Machine-learning estimates, not calculations

I4/mcm TiSb2(101) on I4/mcm Zr2Si(101) | ML-r2SCAN+rVV10 | work of separation per unit area 3.1 J/m2
V2B3(010)/Mo3B2(100) interface | ML-r2SCAN+rVV10 | work of separation per unit area 5.83 J/m2
C2/m Hf2Te(001) on P-6m2 MoC(11-20) | ML-r2SCAN+rVV10 | work of separation per unit area 2.27 J/m2
Ni2B(101)/NbAs(001) interface | ML-r2SCAN+rVV10 | work of separation per unit area 4.57 J/m2
Fm-3m ZrN(100) on I41/amd YSi2(001) | ML-r2SCAN+rVV10 | work of separation per unit area 1.86 J/m2
Ti2O(10-10)/CuAl2(101) interface | ML-r2SCAN+rVV10 | work of separation per unit area 3.52 J/m2
Cmmm Nb5B6(010) on R-3m Ti8C5(01-15) | ML-r2SCAN+rVV10 | work of separation per unit area 4.62 J/m2
Fm-3m Pt(111) on Pnnm Zr2Se(100) | ML-r2SCAN+rVV10 | work of separation per unit area 3.53 J/m2
Cmcm TiSi2(021) on F-43m GaP(110) | ML-r2SCAN+rVV10 (remark: this method failed a lab check: work of separation) | work of separation per unit area 1.39 J/m2
Mg(10-10)/triclinic HfZrO4(001) [baddeleyite (001)] interface | ML-r2SCAN+rVV10 (remark: this method failed a lab check: work of separation) | work of separation per unit area 1.26 J/m2
NbC(100)/Sr4As2O(101) interface | ML-r2SCAN+rVV10 (remark: this method failed a lab check: work of separation) | work of separation per unit area 0.84 J/m2
ScTe(10-10)/Co2FeAl(111) interface | ML-r2SCAN+rVV10 | work of separation per unit area 2.15 J/m2